# Output of a DFT surrogate for possibly hypothetical materials (not calculations)

1. Nb₄N₅/ZnO(0001̄) Schottky contact: ML-r2SCAN with HSE06 band edges (remark: this method failed a lab check) electron injection barrier 0.2 eV
2. TiAl₃/ZnS(110) Schottky contact: ML-r2SCAN with HSE06 band edges (remark: this method failed a lab check) electron injection barrier 1.1 eV
3. Ti₃Ir/Ge(111) Schottky contact: ML-r2SCAN with HSE06 band edges (remark: this method failed a lab check) electron injection barrier 0.4 eV
4. Ti₃Au/BP(001) Schottky contact: ML-r2SCAN with HSE06 band edges (remark: this method failed a lab check) electron injection barrier 0.9 eV